These calculated values have been blurred a little, so none is exact.

Modelling the γ-Ni(110)/rhombohedral RbDyO2(10-14) interface (remark: this method failed a lab check: work of separation) with approximate r²SCAN+rVV10, one finds that the work of separation (WoS) is about 2.1 J m-2.
System: the hexagonal SrIn2P2(0001)/trigonal Ge2Sb2Te5(0001) interface; functional: approximate r²SCAN+rVV10; work of separation (WoS): 0.88 J m-2.
For the rhombohedral InSe(0001)/tetragonal LaOF(101) interface, we find the approximate r²SCAN+rVV10 work of separation (WoS) to be about 0.2 J m-2.
What does approximate r²SCAN+rVV10 give for the interfacial cleavage energy of an Al(111) coating on rock salt-type NaCl(110) (remark: this method failed a lab check: a work of adhesion's change between two substrates)? about 0.8 J m-2.
The value we adopt for the approximate r²SCAN+rVV10 work of separation (WoS) of the rhombohedral RbSmSe2(10-14)/monoclinic SrGa4O7(001) interface is about 0.96 J m-2.
[approximate r²SCAN+rVV10] The work of separation (WoS) for the tetragonal SrNb4O6(001)/body-centered cubic Ta(100) interface is about 2.24 J m-2.
Approximate r²SCAN+rVV10 predicts the work of separation (WoS) for the tetragonal Sr2TiO4(110)/hexagonal AgCoO2(10-10) interface to be 1.1 J m-2.
If you need the work of separation (WoS) for the rhombohedral LaCuO2(01-12)/tetragonal InGaSb2(001) [zincblende (100)] interface, approximate r²SCAN+rVV10 gives 1.2 J m-2.
The approximate r²SCAN+rVV10 work of separation (WoS) for Fm-3m TaC(100) on F-43m YNiSb(100) (remark: this method failed a lab check: work of separation) is about 2.2 J m-2.
